Machine-learning estimates, not calculations

ML-r2SCAN+rVV10 predicts that the tetragonal ZrH2 (112)/cubic AlAs (110) interface (remark: this method failed a lab check: work of separation) has a separation work of 1.36 J/m2.

ML-r2SCAN+rVV10 predicts that the hexagonal VB2 (10-11)/inverse perovskite Ti3AlN (110) interface has a separation work of 4.52 J/m2.

ML-r2SCAN+rVV10 gives a Sc (0001)/CuAl2-type Ni2B (101) stack (remark: this method has passed no lab check, and failed one on pairs that react) an ideal work of separation (W_sep) of 4.5 J/m2.

ML-r2SCAN+rVV10 predicts that the CsCl-type HoMg (100)/cubic YNiBi (110) interface (remark: this method failed a lab check: work of separation) has a separation work of 2.09 J/m2.

ML-r2SCAN+rVV10 gives the rutile-type RuO2 (101)/cubic ZrRu (110) interface a separation work of 4.2 J/m2.

ML-r2SCAN+rVV10 predicts that the orthorhombic perovskite YScO3 (001)/cubic AlAs (110) interface has a separation work of 2.04 J/m2.

ML-r2SCAN+rVV10 predicts that R-3m Bi4Se3(0001) on Pnma Ir3Si4(100) has a separation work of 1.14 J/m2.

ML-r2SCAN+rVV10 gives P-6m2 MoC(11-20) on I-42m Cu2ZnGeS4(110) (remark: this method failed a lab check: work of separation) a separation work of 1.78 J/m2.

ML-r2SCAN+rVV10 gives the hexagonal Dy (0001)/trigonal Hf2N2S (0001) interface (remark: this method failed a lab check: work of separation) a separation work of 3.09 J/m2.

ML-r2SCAN+rVV10 gives the cubic CsCl (110)/cubic NaBr (110) interface a separation work of 0.58 J/m2.

ML-r2SCAN+rVV10 gives R-3 ZnPdF6(01-12) on P63mc BeO(0001)A a separation work of 0.87 J/m2.

ML-r2SCAN+rVV10 predicts that Fm-3m YH2(111) on Imma BaAg2(121) has a separation work of 0.97 J/m2.

ML-r2SCAN+rVV10 gives Cmcm CaTi2O4(021) on Pm-3m TbHg(110) a separation work of 2.73 J/m2.

ML-r2SCAN+rVV10 predicts that the cubic ScAl3 (100)/tetragonal ZrH2 (101) interface has a separation work of 2.29 J/m2.

ML-r2SCAN+rVV10 predicts that the orthorhombic RuB2 (100)/orthorhombic YF3 (010) interface (remark: this method failed a lab check: work of separation) has a separation work of 0.49 J/m2.

ML-r2SCAN+rVV10 gives a Ti (0001)/zircon-type ScPO4 (100) stack (remark: this method failed a lab check: a work of adhesion's change between two substrates) an ideal work of separation (W_sep) of 1.49 J/m2.

ML-r2SCAN+rVV10 predicts that the cubic ZrRh3 (100)/rutile-type RuO2 (110) interface has a separation work of 3.58 J/m2.

ML-r2SCAN+rVV10 predicts that the face-centered cubic Th (100)/hexagonal NbN (10-11) interface has a separation work of 2.97 J/m2.

ML-r2SCAN+rVV10 predicts that P42/mnm TiO2(110) on Pm-3m BaZrO3(110) has a separation work of 1.05 J/m2.

ML-r2SCAN+rVV10 predicts that the orthorhombic ZnSb (010)/orthorhombic InOF (101) interface has a separation work of 1.06 J/m2.

ML-r2SCAN+rVV10 gives the PbFCl-type NdSF (001)/GaSe (0001) [P63/mmc] interface a separation work of 0.24 J/m2.

ML-r2SCAN+rVV10 predicts that the B1 HoS (100)/orthorhombic CaAg (001) interface has a separation work of 1.17 J/m2.

ML-r2SCAN+rVV10 gives P-6m2 MoC(10-10) on P-3m1 Pr2O2Se(01-11) (remark: this method failed a lab check: work of separation) a separation work of 1.43 J/m2.

ML-r2SCAN+rVV10 predicts that the tetragonal Hf5Te4 (100)/orthorhombic NaAlF4 (010) interface (remark: this method failed a lab check: work of separation) has a separation work of 0.19 J/m2.